These calculated values have been blurred a little, so none is exact

Crystal	Symmetry	System	Theory	Remark	Result
monoclinic HfO2	P21/c	Ti on Hf's site next to a vacancy of Hf	approximate HSE06	the host may rearrange around Ti_Hf–v_Hf(-1); the host may rearrange around Ti_Hf–v_Hf(-2); Ti_Hf–v_Hf can rearrange into a lower defect	transition level above valence band (-1/-2) 2.18 eV
4H-SiC	-	C_i-B_Si pair	approximate HSE06	-	transition level above valence band (+1/0) 1.56 eV
α-quartz SiO2	P3221	Li_i-C_Si pair	approximate HSE06	C_Si–Li_i can rearrange into a lower defect	transition level above valence band (+1/0) 6.08 eV
cubic CaF2	-	V_Ca-Y_Ca pair	approximate HSE06	the host may rearrange around Y_Ca–v_Ca(+1)	transition level above valence band (+1/0) 1.44 eV
bixbyite Y2O3	-	F_O center	approximate HSE06	-	transition level above valence band (+1/-1) 5.02 eV
zinc-blende GaAs	F-43m	vacancy of Ga next to interstitial H	approximate HSE06	v_Ga–H_i can rearrange into a lower defect	transition level above valence band (-1/-2) 0.44 eV
InGaZnO4	P2/m	V_In-Sn_Ga pair, ordered arrangement of the alloy atoms	approximate HSE06	Sn_Ga–v_In(-1) can rearrange into a lower defect; Sn_Ga–v_In(-2) can rearrange into a lower defect; Sn_Ga–v_In can rearrange into a lower defect	transition level above valence band (-1/-2) 0.72 eV
theta-Al2O3	C2/m	V_Al center	approximate HSE06	-	transition level above valence band (-1/-2) 1.81 eV
A-type La2O3	-	N_O-F_O pair	approximate HSE06	F_O–N_O(+1) is lower with its parts further apart	transition level above valence band (+1/0) 2.19 eV
monoclinic ZrO2	P21/c	Ge_Zr-F_O pair	approximate HSE06	-	transition level above valence band (+1/-1) 3.3 eV
rhombohedral LaAlO3	R-3c	N on O's site next to a vacancy of La	approximate HSE06	-	transition level above valence band (-3/-4) 2.91 eV
Si	-	Pd_Si center	approximate HSE06	-	transition level above valence band (+1/0) 0.46 eV
zircon-type HfSiO4	-	H_i-P_Si pair	approximate HSE06	-	transition level above valence band (+2/0) 4.57 eV
β-Ga2O3	C2/m	C on O's site next to a vacancy of O	approximate HSE06	C_O–v_O(+6) may not be converged; the host may rearrange around C_O–v_O(+4); the host may rearrange around C_O–v_O(+6)	transition level above valence band (+6/+4) 1.35 eV
molybdenite (MoS2)	P63/mmc	Se_S-C_S pair	approximate HSE06	C_S–Se_S(-1) has its parts in two layers; C_S–Se_S(-2) has its parts in two layers	transition level above valence band (-1/-2) 1.78 eV
C	Fd-3m	S_C-Ge_C pair	approximate HSE06	-	transition level above valence band (+2/+1) 2.37 eV
α-quartz GeO2	-	Y_Ge-F_O pair	approximate HSE06	the host may rearrange around F_O–Y_Ge(+2)	transition level above valence band (+2/+1) 0.41 eV
BN	F-43m	V_N-O_N pair	approximate HSE06	O_N–v_N(-2) can rearrange into a lower defect; O_N–v_N(-2) has rearranged away from the named sites; O_N–v_N can rearrange into a lower defect; at or just beyond a band edge in HSE06	transition level above valence band (0/-2) 6.1 eV
rutile SnO2	P42/mnm	Al on Sn's site	approximate HSE06	-	transition level above valence band (+1/0) 0.14 eV
2H-WSe2	P63/mmc	Mo on W's site next to interstitial H	approximate HSE06	-	transition level above valence band (+1/0) 1.21 eV
cubic Sc2O3	-	Zr_Sc-N_O pair	approximate HSE06	-	transition level above valence band (+3/+2) 1.52 eV
cubic ZnS	-	V_S-Al_Zn pair	approximate HSE06	-	transition level above valence band (+3/+1) 1.09 eV
bixbyite In2O3	Ia-3	F on O's site next to N on O's site	approximate HSE06	-	transition level above valence band (+1/0) 1.57 eV
CdTe	-	V_Cd-V_Cd pair	approximate HSE06	v_Cd–v_Cd(0) can rearrange into a lower defect; the host may rearrange around v_Cd–v_Cd(0); v_Cd–v_Cd can rearrange into a lower defect	transition level above valence band (0/-2) 1.12 eV